Formula & Symmetry & Method & Result \\
\hline
La$_2$NiSi & Amm2 & ML-r2SCAN meta-GGA & mean interband ε2 from 800 to 2500 nm 36 \\
Ca$_3$MoN$_4$ & Pmn2$_1$ & ML-r2SCAN meta-GGA & largest clamped film e31f 1.8 C/m² \\
Ca$_3$NSc$_3$ & Fd$\bar{3}$m & ML-r2SCAN meta-GGA & interband ε2 (5 eV) 3.9 \\
Se$_8$SnV$_4$ & R$\bar{3}$m & ML-r2SCAN meta-GGA & estimated band gap with spin-orbit coupling 0.0 eV \\